Estimated by a model fitted to DFT

F-43m VFeSb(100) on Pbca PdS2(001) by ML-estimated r2SCAN+rVV10 -> work of separation 1.5 J/m²